Surrogate-model predictions

When AuZn(111) with a TbHg(100) overlayer is calculated with estimated r2SCAN+rVV10, the work of separation per unit area is 2.87 J/m2.

We ran estimated r2SCAN+rVV10 on CaS(100) with a PdSe2(001) overlayer and found that its work of separation per unit area is 0.49 J/m2.

We ran estimated r2SCAN+rVV10 on P6/mmm ThNi2(10-11) on Fd-3m LuRh2(110) and found that its work of separation per unit area is 3.6 J/m2.

When Pm-3m LaPb3(110) on Pnma LaYO3(100) is calculated with estimated r2SCAN+rVV10 (remark: this method failed a lab check: work of separation), the work of separation per unit area is 1.09 J/m2.

When Pb(110) with a Cu6Sn5(100) overlayer is calculated with estimated r2SCAN+rVV10, the work of separation per unit area is 1.31 J/m2.

We ran estimated r2SCAN+rVV10 on I4/mmm TiAl3(101) on Pm-3m HfRu(110) and found that its work of separation per unit area is 3.84 J/m2.

We ran estimated r2SCAN+rVV10 on a Ti(0001) coating on zircon-type ZrSiO4(100) (remark: this method failed a lab check: a work of adhesion's change between two substrates) and found that its interface separation energy is 2.11 J/m2.

We ran estimated r2SCAN+rVV10 on ScAl3(111) with an Au(100) overlayer and found that its work of separation per unit area is 3.12 J/m2.

When Mo3Si(100) with a Nb3S4(11-20) overlayer is calculated with estimated r2SCAN+rVV10, the work of separation per unit area is 2.3 J/m2.

We ran estimated r2SCAN+rVV10 on BaZnO2(10-10) with an YOF(0001) overlayer and found that its work of separation per unit area is 0.89 J/m2.

When cubic ZnS(110) with a TiRe(110) overlayer is calculated with estimated r2SCAN+rVV10 (remark: this method failed a lab check: work of separation), the work of separation per unit area is 2.61 J/m2.

When a Mo(110) coating on C49-type HfSi2(111) is calculated with estimated r2SCAN+rVV10 (remark: this method has passed no lab check, and failed one on pairs that react), the interface separation energy is 4.26 J/m2.

We ran estimated r2SCAN+rVV10 on Pm-3m ScPt3(100) on Fm-3m Ir(110) and found that its work of separation per unit area is 4.7 J/m2.

When CeO2(110) with a TbMg(110) overlayer is calculated with estimated r2SCAN+rVV10 (remark: this method failed a lab check: work of separation), the work of separation per unit area is 2.7 J/m2.

We ran estimated r2SCAN+rVV10 on Pm-3n V3Si(110) on Fm-3m Yb(111) and found that its work of separation per unit area is 2.62 J/m2.

We ran estimated r2SCAN+rVV10 on ScSi(111) with a CoPt(101) overlayer and found that its work of separation per unit area is 3.29 J/m2.

We ran estimated r2SCAN+rVV10 on InGaO3(0001) with a TaN(10-10) [P-6m2] overlayer (remark: this method failed a lab check: work of separation) and found that its work of separation per unit area is 1.11 J/m2.

We ran estimated r2SCAN+rVV10 on BiFeO3(11-20) with a SrZnF4(001) overlayer and found that its work of separation per unit area is 0.94 J/m2.

When KTbS2(0001) with a Cu3Al(021) overlayer is calculated with estimated r2SCAN+rVV10 (remark: this method failed a lab check: work of separation), the work of separation per unit area is 0.4 J/m2.

We ran estimated r2SCAN+rVV10 on P63/mcm Hf5Ge3(0001) on R-3m Bi2Se3(0001) (remark: this method failed a lab check: work of separation) and found that its work of separation per unit area is 2.58 J/m2.

When ScAs(100) with a bcc W(110) overlayer is calculated with estimated r2SCAN+rVV10, the work of separation per unit area is 2.83 J/m2.

We ran estimated r2SCAN+rVV10 on MgB2(10-11) with a NbIr(110) overlayer and found that its work of separation per unit area is 4.32 J/m2.

We ran estimated r2SCAN+rVV10 on P4/mbm Mo3B2(100) on C2/c Li3TaO4(001) (remark: this method failed a lab check: work of separation) and found that its work of separation per unit area is 2.02 J/m2.

When Bi2GeTe4(0001) with a NbIr(100) overlayer is calculated with estimated r2SCAN+rVV10 (remark: this method failed a lab check: work of separation), the work of separation per unit area is 2.04 J/m2.